# Estimates from a network trained on simulations (not simulated directly)

[ML-r2SCAN+rVV10] TaN(11-20) [P-6m2]/SiO2(10-10) [P3221] (remark: this method failed a lab check): W_sep = 3.52 J/m^2
[ML-DFT (r2SCAN)] MnCrWC3 (space group P-62m, hexagonal): estimated E_gap = 0.00 eV
[ML-DFT (PBEsol)] HfTiGe (space group P63/mmc), (11-20) surface: work function Φ = 4.24 eV
[an ML model of the study of a defect (r2SCAN+rVV10, against HSE06's band edges)] InGa2Te3 (space group C2/m, monoclinic), Sn at the In position (remark: further charges may be stable): defect formation energy at mid-gap under the most favorable growth conditions = 0.65 eV